Compound; Symmetry; System; Theory; Remark; Result
TaFeOsAl; F-43m; silicon atom occupying an aluminum lattice site (Si_Al), in the growth that favours it most; ML-r2SCAN with HSE06 band edges; further charges may be stable; ΔH_f (E_F = E_VBM + E_g/2) 1.10 eV
Zr2CuSb3; P-4m2; -; ML-r2SCAN, quasi-harmonic to first order; -; α_V/3 at 300 K (r2SCAN) 11.6 10⁻⁶/K
Sr4Mg3BiPO12; P1; at 300 K; ML-r2SCAN; -; isotopically pure lattice thermal conductivity 1.73 W m⁻¹ K⁻¹
CaZrCl6; R-3c; -; ML-HSE06; -; estimated energy gap 4.82 eV
SiO2(001) (P4_12_12)/trigonal Tm2O2S(01-11) interface; -; -; ML-r2SCAN+rVV10 with HSE06 band edges; 4f levels left out; E_v(SiO2) - E_v(Tm2O2S) -2.47 eV
Zr2Sc2SbCCl; R-3; -; ML-r2SCAN; -; plasma energy ħω_p 2.15 eV
V3ZnN; Cmcm; -; ML-r2SCAN, quasi-harmonic to first order; -; α_V/3 at 300 K (r2SCAN) 8.2 10⁻⁶/K
I-42m Cu2CdSiTe4(110) on Cmcm Sr2Ta2O7(010); -; -; ML-r2SCAN+rVV10 with HSE06 band edges; -; E_v(Cu2CdSiTe4) - E_v(Sr2Ta2O7) 2.98 eV
amorphous Sn76P14Ni10 oxide; -; -; ML-r2SCAN with HSE06's shift; "a learned potential made the glass; this method failed a lab check"; estimated optical band gap (Tauc) 2.64 eV
melt-quenched amorphous Sc38Sb32Se30; -; -; ML-r2SCAN; a learned potential made the glass; static relative permittivity 25.4
amorphous Sn64Mg26Hf10 oxide; -; -; ML-r2SCAN; a learned potential made the glass; static relative permittivity 14.4
ML TiS3 in contact with Ti2CCl2; -; -; ML-r2SCAN+rVV10 with HSE06 band edges; this method failed a lab check; Schottky barrier to the conduction band 0.33 eV
AlGaSb (Al content 43.75%)–GaSb heterointerface grown on In0.75Al0.25As(001); -; -; ML-HSE06 with spin–orbit coupling; this method failed a lab check; E_v(Al0.4375Ga0.5625Sb) - E_v(GaSb) -0.19 eV
Pt4AgZn5; P4/mmm; -; ML-r2SCAN; -; plasma energy ħω_p 7.00 eV
K3P6N11; P4_132; (210) slab, from the bulk band edges; ML-HSE06; -; valence band maximum below the vacuum level 5.82 eV
Ca3MgNb8O24; C2/c; -; ML-r2SCAN; without LO-TO splitting; highest Γ-point phonon frequency 894 cm^-1
InGaAs (In content 31.25%)–ZnMgSe (Zn content 50%) heterointerface grown on InP(001); -; -; ML-HSE06 with spin–orbit coupling; this method failed a lab check; E_c(Zn0.5Mg0.5Se) - E_c(In0.3125Ga0.6875As) 0.77 eV
amorphous Ca0.7Si0.3O1.11N0.12/GaSb; -; -; ML-r2SCAN with hybrid band edges; "a learned potential made the glass; this method failed a lab check"; E_c(Ca0.7Si0.3O1.11N0.12) - E_c(GaSb) 2.25 eV
Ta3Sc on amorphous ZrO2 with 4.5 O/nm² between them; -; -; ML-r2SCAN; "a learned potential made the glass; this method failed a lab check"; effective work function (EWF) 3.66 eV
C18H21N; P-1; -; ML-r2SCAN+rVV10; -; estimated energy gap 3.29 eV
Ti3As; I4/mcm; (001) slab; ML-r2SCAN+rVV10; -; specific surface energy 2.18 J/m^2
CaLaFeVSe6; Pc; Fe–V antisite pair, charge: 0; ML-r2SCAN+U; -; defect formation energy E_form of a closely spaced antisite pair 0.22 eV
La4As2S3; C2; -; ML-r2SCAN+rVV10; -; estimated energy gap 0.67 eV
Ca5GeP2; C2; phosphorus-on-germanium antisite (P_Ge), in the growth that favours it most; ML-r2SCAN+rVV10 with HSE06 band edges; further charges may be stable; ΔH_f (E_F = E_VBM + E_g/2) 0.09 eV
SrCuFeO3; P4/nmm; -; ML-r2SCAN+U; -; electron effective mass m* 4.1 m0
Ti7SnSb16O56; C2/c; carbon atom occupying an antimony lattice site (C_Sb), in the growth that favours it most; ML-r2SCAN with HSE06 band edges; further charges may be stable; ΔH_f (E_F = E_VBM + E_g/2) 3.47 eV
ordered Si0.5Ge0.5As; P-4m2; -; ML-r2SCANh; -; formation energy -0.04 eV per atom
melt-quenched amorphous Al0.55Ge0.4B0.05O0.815N0.59; -; -; ML-r2SCAN+rVV10; a learned potential made the glass; material density 3.83 g/cm3
Zr6Zn5Al; Immm; -; ML-r2SCAN; -; estimated energy gap 0.00 eV
Al2SiO5(101) (andalusite type) covered by Au(111); -; -; ML-r2SCAN+rVV10 with HSE06 band edges; -; Schottky barrier to the conduction band 3.43 eV
MnRuAl2; P2/m; -; ML-r2SCAN; -; estimated energy gap 0.00 eV
NbCo4Ga3; R-3m; -; ML-r2SCAN; -; formation energy -0.23 eV per atom